Provenance: each value below was estimated by a machine-learned model emulating the named method, and none was calculated or measured. Some random noise has been added.

The value we adopt for the ML-r2SCAN+rVV10 work of separation (relaxed separated slabs minus the joined interface, per unit area, with the impurity on its preferred side) of a film of Sb(0001) on rutile-type TiO₂(110) with 12.5 atoms/nm² of S at the interface (remark: this method failed a lab check: a work of adhesion's change between two substrates) is 0.2 J m⁻².
Turning to a layer of NiAl(110) on a substrate of CoSi(001) with 0.20 ML of B sandwiched between them (remark: this method has passed no lab check, and failed one on pairs that react), the ML-r2SCAN+rVV10 work of separation (relaxed separated slabs minus the joined interface, per unit area, with the impurity on its preferred side) amounts to 3.40 J m⁻².
The impurity-modified work of separation for Sr-ended SrHfO₃(101) coated with Rh(111), with 0.81 ML of N at the boundary (remark: this method failed a lab check: a work of adhesion's change between two substrates), according to ML-r2SCAN+rVV10, is 0.5 J m⁻².
This section concerns an interface holding 9.9e14 atoms/cm² of N between Os(0001) and ε-TaN-type TaN(101̄1) (remark: not checked against measurements), whose film-substrate work of separation (including relaxation, with the impurity remaining on the surface where it is more stable) in ML-DFT (r2SCAN) is about 1.5 J m⁻².
The table lists the ML-DFT (r2SCAN) interfacial work of separation for TiAl(101) on CaO(001) with 1.5e14 atoms/cm² of Cl where the two meet (remark: not checked against measurements) as 0.1 J m⁻².
[ML-r2SCAN+rVV10] The relaxed adhesion energy (work per area to split the interface, minimized over which surface keeps the impurity) for the TiN(001)/Al-ended Ti₂AlC(0001) interface after the addition of 7.2e14 atoms/cm² of H (remark: this method has passed no lab check, and failed one on pairs that react) is about 1.3 J m⁻².
ML-DFT (r2SCAN) predicts the relaxed separation energy per unit area for Hf(0001) in contact with LiCl(001) across an interface containing 1/3 ML of Mn (remark: not checked against measurements) to be 0.6 J m⁻².
If ML-r2SCAN+rVV10 is used for Sn(100) bonded to TaSi₂(101̄1) with Mn at a coverage of 0.92 ML in between (remark: this method has passed no lab check, and failed one on pairs that react), the resulting separation energy per unit area (after relaxation, impurity kept on the side that minimizes the energy) is 2.7 J m⁻².
Evaluating the interfacial work of separation for the Sb(0001)/Si-ended W₅Si₃(110) stack with a sheet density of 1.2e15 O atoms per cm² between the layers (remark: not checked against measurements) with ML-DFT (r2SCAN) gives about 0.0 J m⁻².
We report the ML-DFT (r2SCAN) work of separation after relaxation for the Pb(111)/YF₃(111) boundary decorated with 0.91 ML of C (remark: not checked against measurements) as about 0.03 J m⁻².
Estimated relaxed separation work (lower of the values for leaving the impurity on the film or on the substrate) for a layer of Ni(001) on a substrate of Ta-ended ε-TaN-type TaN(0001) with 2.1e14 S atoms per square centimetre sandwiched between them (remark: not checked against measurements) (ML-DFT (r2SCAN)): about 4.8 J m⁻².
Note on the W(110)-on-polar orthorhombic hafnia-type HfO₂(210) interface carrying 1.00 ML of Cl (remark: not checked against measurements): work of separation (relaxed separated slabs minus the joined interface, per unit area, with the impurity on its preferred side) with ML-DFT (r2SCAN) is about 0.6 J m⁻².
ML-DFT (r2SCAN) | the Cu(111)-on-ZnTiO₃(0001) interface carrying H at a dose of 1.2e15 cm^-2 (remark: not checked against measurements) | relaxed separation work | 0.4 J m⁻²
The ML-r2SCAN+rVV10 value of the relaxed work of separation (cost per unit area of detaching the film, with the impurity on the more favourable face) for the Os(0001)/MoN(101̄0) stack with Ti at 0.75 monolayer coverage between the layers (remark: this method has passed no lab check, and failed one on pairs that react) is 5.11 J m⁻².
In this work, the film-substrate work of separation (including relaxation, with the impurity remaining on the surface where it is more stable) for the Rh(111)-on-α-cristobalite-type SiO₂(111) interface carrying 12.4 atoms/nm² of B (remark: not checked against measurements) at the ML-DFT (r2SCAN) level is about 1.21 J m⁻².
In this work, the relaxed work of adhesion for Sc(0001) on B-ended ZrB₂(0001) with O at 1 monolayer coverage between them (remark: this method has passed no lab check, and failed one on pairs that react) at the ML-r2SCAN+rVV10 level is 6.9 J m⁻².
According to ML-r2SCAN+rVV10, the relaxed separation work for the Sn(100)/MoO₂(010) interface after the addition of B at a coverage of 1 ML (remark: this method has passed no lab check, and failed one on pairs that react) equals 0.38 J m⁻².
The table lists the ML-r2SCAN+rVV10 work of separation after relaxation for Sn(100) on baddeleyite-type HfO₂(001) with 1.1e15 atoms/cm² of F between them (remark: this method failed a lab check: a work of adhesion's change between two substrates) as 1.76 J m⁻².
